a Zr₃In/AlGaN₂(10-10) Schottky junction was studied in ML-r²SCAN with HSE06 band edges (remark: this method failed a lab check), where its electron Schottky barrier equals 1.45 eV.
monolayer WS₂ supported on Bi(01-12) was studied in ML-r²SCAN+rVV10 with HSE06 band edges (remark: this method failed a lab check), where its electron Schottky barrier equals 0.52 eV.
Within ML-r²SCAN with HSE06's shift, amorphous 75CaO·25La₂O₃ (remark: a learned potential made the glass; this method failed a lab check) is found to have an estimated Tauc band gap of 4.55 eV.
Within ML-r2SCAN, Th2N2Po in P21/m is found to have a bulk modulus K of 72 GPa.
amorphous 34.1Ta₂O₅·51.9TiO₂·14.1La₂O₃ was studied in ML-r²SCAN+rVV10 (remark: a learned potential made the glass), where its density (d) equals 6.41 g cm⁻³.
Within ML-HSE06, C₃RuO₈ in No. 186 is found to have an estimated bandgap energy of 2.11 eV.
Within ML-r2SCAN, a NbPtSi/AlGaN₂(10-10) Schottky junction is found to have a specific interface energy γ_i of 1.94 J m-2.
Within ML-r²SCAN with HSE06 band edges, the point defect N(S) in InCuS₂ in No. 115 (growth conditions giving the lowest defect formation energy) (remark: further charges may be stable) is found to have a defect formation energy E^f for a mid-gap Fermi level of 2.69 eV.